Estimated by a model fitted to DFT

Calculations on P63/mmc Hf(0001) on R-3 YI3(0001) with ML-predicted r²SCAN+rVV10 (remark: this method failed a lab check: work of separation) yield a work of separation per unit area of 0.49 J/m2.

Calculations on Pbam Ru5Si3(110) on P63/mmc MnTe(0001) with ML-predicted r²SCAN+rVV10 (remark: this method failed a lab check: work of separation) yield a work of separation per unit area of 1.96 J/m2.

Calculations on a film of I4/mcm Ir3Si (001) on Fd-3m HfMo2 (100) with ML-predicted r²SCAN+rVV10 yield a work of separation per unit area of 6.19 J/m2.

Calculations on R-3m Y2C(0001) on Pm-3m HoTl(111) with ML-predicted r²SCAN+rVV10 yield a work of separation per unit area of 1.97 J/m2.

Calculations on a film of P-4m2 AlInAs2 (112) [zincblende (110)] on Cmc21 BaZnF4 (010) with ML-predicted r²SCAN+rVV10 yield a work of separation per unit area of 0.79 J/m2.

Calculations on a film of Pm-3m SrMnO3 (110) on Cc Ga2Se3 (010) with ML-predicted r²SCAN+rVV10 yield a work of separation per unit area of 1 J/m2.

Calculations on a film of Pm-3m SrMg (110) on P3121 IrGe4 (10-11) with ML-predicted r²SCAN+rVV10 yield a work of separation per unit area of 1.92 J/m2.

With ML-predicted r²SCAN+rVV10, we obtain for a film of I4/mmm Gd2BiO2 (001) on I4/mmm Sr2ZnN2 (110) (remark: this method failed a lab check: work of separation) a work of separation per unit area of 1.81 J/m2.